# Learned estimates of DFT results for materials that may not exist (not calculations)

| compound | space group | method | result |
|---|---|---|---|
| AsF12Li3Lu2 | I4/mmm, tetragonal | ML-HSE06 | clamped-ion dielectric permittivity ε(∞) 2.34 |
| AuLaS2 | P21/m, monoclinic | ML-r2SCAN and r2SCAN+rVV10 | clamped-ion dielectric permittivity ε(∞) 7.30 |
| O4Rb2SnTl2 | P-1, triclinic | ML-HSE06, on the structure from r2SCAN | clamped-ion dielectric permittivity ε(∞) 3.85 |
| Ag3BiO3 | R32, rhombohedral | ML-HSE06 | clamped-ion dielectric permittivity ε(∞) 5.61 |
| glaserite-type K3O8ScV2 | - | ML-HSE06 | clamped-ion dielectric permittivity ε(∞) 3.19 |
| BiInSe3 | P-3m1, trigonal | ML-r2SCAN and r2SCAN+rVV10 | clamped-ion dielectric permittivity ε(∞) 11.4 |
| Be3Al4O9 | P-1 | ML-r2SCAN | clamped-ion dielectric permittivity ε(∞) 2.99 |
| Cd3Cl2HgN2 | P-31m, trigonal | ML-r2SCAN | clamped-ion dielectric permittivity ε(∞) 5.18 |
| I2SeSn2 | R-3m, rhombohedral | ML-r2SCAN and r2SCAN+rVV10 | clamped-ion dielectric permittivity ε(∞) 11.3 |
| O24Sn3Sr5Ti8 | Pmm2, orthorhombic | ML-HSE06 | clamped-ion dielectric permittivity ε(∞) 4.80 |
| Ac4Cu4O4S3Se | P42, tetragonal | ML-HSE06 | clamped-ion dielectric permittivity ε(∞) 5.87 |
| BaMnAsF | P4/nmm | ML-PBEsol+U | clamped-ion dielectric permittivity ε(∞) 7.23 |
| AcCoO6Sb | P21/c, monoclinic | ML-HSE06 | clamped-ion dielectric permittivity ε(∞) 4.62 |
| CsSbTe2 | C2/c, monoclinic | ML-HSE06 | clamped-ion dielectric permittivity ε(∞) 6.66 |
| B6MnRh2Se12Sn | I-4, tetragonal | ML-r2SCAN and r2SCAN+rVV10 | clamped-ion dielectric permittivity ε(∞) 11.0 |
| YCuO2 | R-3m | ML-r2SCAN | r2SCAN high-frequency relative permittivity 4.64 |
| CsCuZrSe2S | Cmcm | ML-HSE06 | clamped-ion dielectric permittivity ε(∞) 7.11 |
| Ba2CeO4 | I4/mmm, tetragonal | ML-HSE06 | clamped-ion dielectric permittivity ε(∞) 3.96 |
| AuO | Pmmn, orthorhombic | ML-r2SCAN+U and HSE06 | clamped-ion dielectric permittivity ε(∞) 8.3 |
| BiNbO6Zr | P312, trigonal | ML-PBE0 | clamped-ion dielectric permittivity ε(∞) 5.03 |
| Hf5Mg2O12 | P-1, triclinic | ML-r2SCAN | clamped-ion dielectric permittivity ε(∞) 4.13 |
| ZrSn3O8 | P-421m | ML-HSE06, on the structure from r2SCAN | HSE06 electronic dielectric constant 4.04 |
| Al4O7 | P-1, triclinic | ML-r2SCANh | clamped-ion dielectric permittivity ε(∞) 2.99 |
| Dy2O2Te | I4/mmm | ML-HSE06 | clamped-ion dielectric permittivity ε(∞) 6.15 |